Estimated by a model fitted to DFT

{"formula": "cubic GaP", "case": "nearest-neighbour configuration of N on the P sublattice and interstitial Mn", "xc": "ML-predicted HSE06", "remark": "shallow levels aren't counted", "ε(0/-1) referenced to the valence band edge [eV]": 2.14}
{"formula": "monoclinic ZrO2", "case": "Ca_Zr-W_Zr complex", "xc": "estimated HSE06", "remark": "shallow levels aren't counted", "ε(-1/-2) referenced to the valence band edge [eV]": 3.97}
{"formula": "cubic CaF2", "case": "1NN complex of substitutional Ag on the Ca site with Se at a site normally held by F", "xc": "ML-estimated HSE06", "remark": "shallow levels aren't counted", "(+1/0) level measured from the valence band maximum [eV]": 2.7}
{"formula": "wurtzite GaN", "case": "Y at a site normally held by Ga directly beside the C_N substitutional defect", "xc": "ML-HSE06", "remark": "shallow levels aren't counted", "position of the +3/0 level above the VBM [eV]": 0.31}
{"formula": "C-type Sc2O3", "case": "Fe at a Sc site next to substitutional Na on the Sc sublattice", "xc": "estimated HSE06", "remark": "shallow levels aren't counted", "+1/0 level, VBM-referenced [eV]": 0.72}
{"formula": "β-Ga2O3", "case": "nearest-neighbor pair of P in place of one Ga atom and Fe at a Ga site", "xc": "ML-HSE06", "remark": "shallow levels aren't counted", "+1/-1 thermodynamic level (from VBM) [eV]": 4.1}
{"formula": "InGaZnO4", "sg": "P2/m", "case": "Y_In-V_In pair, an ordered alloy", "xc": "ML-predicted HSE06", "remark": "shallow levels aren't counted", "transition level above valence band (-2/-3) [eV]": 1.51}
{"formula": "zinc-blende InP", "sg": "F-43m", "case": "Cd_In-Ga_P complex", "xc": "surrogate HSE06", "remark": "shallow levels aren't counted", "transition level above valence band (+3/+1) [eV]": 0.41}
{"formula": "α-quartz SiO2", "case": "substitutional C on the Si site and Ba substituting for Si side by side", "xc": "surrogate HSE06", "remark": "shallow levels aren't counted", "transition level for 0/-1 relative to the VBM [eV]": 2.65}
{"formula": "corundum (Al2O3)", "case": "Hf at an Al site beside Cu substituting for Al", "xc": "ML-HSE06", "remark": "shallow levels aren't counted", "transition level above valence band (0/-1) [eV]": 3.31}
{"formula": "anatase (TiO2)", "case": "nearest-neighbour configuration of a single W atom replacing Ti and a single Ni interstitial", "xc": "ML-HSE06", "remark": "shallow levels aren't counted", "ε(+4/+3) above the valence band maximum [eV]": 2.21}
{"formula": "rhombohedral LaAlO3", "case": "Y on Al's site next to interstitial Cl", "xc": "ML-HSE06", "remark": "shallow levels aren't counted", "transition level above valence band (0/-1) [eV]": 3.16}
{"formula": "monoclinic HfO2", "sg": "P21/c", "case": "H_i interstitial beside a P_O substitution", "xc": "surrogate HSE06", "remark": "shallow levels aren't counted", "+2/0 charge-state transition energy above the VBM [eV]": 2.28}
{"formula": "rutile SnO2", "case": "Al substituting for Sn and the C_Sn substitutional defect on neighbouring sites", "xc": "ML-estimated HSE06", "remark": "shallow levels aren't counted", "+1/0 level, VBM-referenced [eV]": 0.67}
{"formula": "zincite (ZnO)", "case": "complex of Cu at a Zn site and an extra, interstitial Co atom", "xc": "surrogate HSE06", "remark": "shallow levels aren't counted", "transition level above valence band (+1/0) [eV]": 1.93}
{"formula": "bixbyite In2O3", "case": "substitutional Sb on the In sublattice beside substitutional C on the O sublattice", "xc": "ML-HSE06", "remark": "shallow levels aren't counted", "+1/0 level relative to the VBM [eV]": 2.33}
{"formula": "tungstenite (WS2)", "sg": "P63/mmc", "case": "Zn_W substitutional defect as a nearest neighbour of one Sn atom in place of a host W atom", "xc": "surrogate HSE06", "remark": "shallow levels aren't counted", "ε(-2/-3) above the valence band maximum [eV]": 1.19}
{"formula": "ZrSiO4", "sg": "I41/amd", "case": "H_i defect in the first coordination shell of the Se-on-O substitution", "xc": "ML-predicted HSE06", "remark": "shallow levels aren't counted", "thermodynamic charge transition level (+2/+1) from the valence band [eV]": 1.01}
{"formula": "4H-SiC", "case": "Sc_C-N_i pair", "xc": "ML-predicted HSE06", "remark": "shallow levels aren't counted", "+2/+1 charge-state transition energy above the VBM [eV]": 0.78}
{"formula": "diamond", "case": "nearest-neighbor pair of an I_C substitution and arsenic in place of one carbon atom", "xc": "surrogate HSE06", "remark": "shallow levels aren't counted", "transition level above valence band (+2/+1) [eV]": 2.14}
{"formula": "zinc-blende ZnS", "sg": "F-43m", "case": "nearest-neighbour pair of a single F atom replacing S and Cd on the Zn sublattice", "xc": "estimated HSE06", "remark": "shallow levels aren't counted", "(+1/-1) level measured from the valence band maximum [eV]": 2.59}
{"formula": "Si2N2O", "sg": "Cmc21", "case": "Lu_Si-Na_Si complex", "xc": "estimated HSE06", "remark": "shallow levels aren't counted", "+2/+1 ionization level above the VBM [eV]": 0.2}
{"formula": "α-quartz GeO2", "case": "Fe_Ge substitutional defect paired with the N_O substitutional defect at nearest-neighbour distance", "xc": "ML-HSE06", "remark": "shallow levels aren't counted", "thermodynamic charge transition level (+3/+2) from the valence band [eV]": 0.5}
{"formula": "hexagonal La2O3", "case": "Be_La substitutional defect adjacent to a single Sn atom replacing La", "xc": "ML-estimated HSE06", "remark": "shallow levels aren't counted", "ε(+3/+2) referenced to the valence band edge [eV]": 0.36}
{"formula": "HfZrO4", "sg": "Pc", "case": "N on O's site next to Zn on Zr's site, an ordered alloy", "xc": "ML-HSE06", "remark": "shallow levels aren't counted", "ε(+3/+2) referenced to the valence band edge [eV]": 1.57}
{"formula": "silicon", "case": "single Pt atom replacing Si next to the Mn_i defect", "xc": "ML-HSE06", "remark": "shallow levels aren't counted", "thermodynamic +1/0 level above the valence band [eV]": 0.67}
{"formula": "wurtzite AlN", "sg": "P63mc", "case": "Ca in place of one Al atom next to a Co_i interstitial", "xc": "surrogate HSE06", "remark": "shallow levels aren't counted", "0/-1 level, VBM-referenced [eV]": 5.03}
{"formula": "litharge-type SnO", "case": "one Fe atom in place of a host Sn atom in the first coordination shell of substitutional In on the Sn site", "xc": "ML-predicted HSE06", "remark": "shallow levels aren't counted", "position of the +1/0 level above the VBM [eV]": 0.04}
{"formula": "2H-MoS2", "sg": "P63/mmc", "case": "As occupying one Mo site adjacent to Te substituting for S", "xc": "ML-estimated HSE06", "remark": "shallow levels aren't counted", "ε(0/-1) − E_V [eV]": 0.33}